InGa2AgAsHS6 (P21/m) by ML-r²SCAN (remark: without LO-TO splitting) => highest Γ-point phonon frequency 1788 cm-1
SiCs2InSe4 (I-42m) by ML-r²SCAN+rVV10 (remark: without LO-TO splitting) => highest Γ-point phonon frequency 440 cm-1
Al₅P₃Te₂S (Pmm2) by ML-r²SCAN (remark: without LO-TO splitting) => highest Γ-point phonon frequency 490 cm-1
AlAgO₂ (R-3m) by ML-HSE (remark: without LO-TO splitting) => highest Γ-point phonon frequency 763 cm-1
BaCdF4 (C2/c) by ML-r²SCAN (remark: without LO-TO splitting) => highest Γ-point phonon frequency 404 cm-1
LaAu (Cmcm) by ML-r²SCAN (remark: without LO-TO splitting) => highest Γ-point phonon frequency 117 cm-1
hydrogen chloride (Cmcm) by ML-r²SCAN+rVV10 (remark: without LO-TO splitting) => highest Γ-point phonon frequency 2101 cm-1
Hg₃Nd₂Sb₃ (C2/m) by ML-r²SCAN+rVV10 (remark: without LO-TO splitting) => highest Γ-point phonon frequency 170 cm-1
In2Pt2O7 (Fd-3m) by ML-r²SCAN (remark: without LO-TO splitting) => highest Γ-point phonon frequency 748 cm-1
Na₂RaSi₂O₆ (C2/m) by ML-r²SCAN (remark: without LO-TO splitting) => highest Γ-point phonon frequency 1042 cm-1
Fe₃IrO₆ (R-3) by ML-r²SCANh (remark: without LO-TO splitting) => highest Γ-point phonon frequency 693 cm-1
RbPrSiTe₄ (P2₁) by ML-r²SCAN+rVV10 (remark: without LO-TO splitting) => highest Γ-point phonon frequency 378 cm-1